Properties predicted by machine learning for real and hypothetical materials (not simulated directly):

ML-r2SCAN+rVV10 gives FeAl6(001) grown on Au(111) (remark: this method failed a lab check) an interface separation energy of 2.86 J/m2. ML-r2SCAN with HSE06 band edges gives a film of Hf5Sn3 on ZnSe(001) (remark: this method failed a lab check) a Schottky barrier height for electrons of 0.81 eV. ML-HSE06 + spin-orbit coupling gives InAs/In0.25Ga0.75As0.875Sb0.125 on InP(001) (remark: this method failed a lab check) a ΔE_v (InAs relative to In0.25Ga0.75As0.875Sb0.125) of -0.04 eV. ML-r2SCAN with HSE06 band edges gives a film of Zr5Pb3 on diamond(001) (remark: this method failed a lab check) a Schottky barrier height for electrons of 3.94 eV. ML-r2SCAN+rVV10 predicts that ZnSi5P [C2/m] has an E_form of -0.06 eV atom⁻¹. ML-r2SCAN+rVV10 predicts that NbF4 (2L) (remark: this method failed a lab check) has a separation work of 0.428 J/m2. ML-r2SCAN+rVV10 with HSE06 band edges predicts that the MgCO3(10−14) (calcite type)/In(101) interface has a Schottky barrier height for electrons of 2.35 eV. ML-r2SCAN+rVV10 gives a (010)-oriented K2AgP surface [Cmcm] a γ_surf of 0.40 J/m2.